A fitted model's guesses for possibly hypothetical materials (not calculations).

According to ML-r2SCAN+rVV10 with HSE06 band edges, cubic CaS(100)/C-type Pr₂O₃(110) (remark: 4f levels left out) has a valence offset (film less substrate) of 1.3 eV.
At the ML-r2SCAN with hybrid band edges level, amorphous Al0.7Si0.3Se0.66N0.66 on 4H-SiC (remark: a learned potential made the glass; this method failed a lab check) shows an electron barrier of 0.9 eV.
At the ML-r2SCAN with HSE06 band edges level, fluorine substituting for oxygen (F_{O}) in MgSO₄ [Cmcm, no. 63] (remark: further charges may be stable) shows a transition level above valence band (0/-1) of 3.9 eV.
According to ML-r2SCAN, the (110) facet of C₁₇H₁₂O₄ [P1̄, no. 2] has a surface energy of 0.1 J/m2.
According to ML-r2SCAN with HSE06's shift, amorphous Si62Mg17Ba11Al10 oxynitride with 33% N (remark: a learned potential made the glass; this method failed a lab check) has an estimated Tauc gap of 5.1 eV.
At the ML-r2SCAN level, Ir at infinite dilution in V [P6₃/mmc, no. 194] shows a heat of solution from its element of -1.9 eV.
According to ML-r2SCAN, crystalline Rh₃Hf in contact with a-Al₂O₃ (remark: a learned potential made the glass) has a unrelaxed work of separation of 2.5 J/m².
At the ML-r2SCAN with HSE06 band edges level, interstitial Sr in SrCaO2 [Pnma] (in the growth that favours it most) (remark: further charges may be stable) shows a formation energy with Fermi level in mid gap of 3.9 eV.
According to ML-r2SCAN, Hf₈In₄Fe₃Au₃ [Cmm2, no. 35] has an energy of formation of -0.3 eV/atom.
According to ML-HSE06, Mg₄Lu₂O₄(O₂)₃ [P1̄, no. 2] has an estimated band gap of 5.0 eV.
According to ML-r2SCAN, Ca₆Sn₂NH [Pmmm, no. 47] has a hole mass of 0.26 m_e.
At the ML-r2SCAN+rVV10 level, Pd(111) bonded to molybdenum disilicide-structured MoSi₂(101) (remark: this method failed a lab check) shows a work of separation of 4.3 J/m².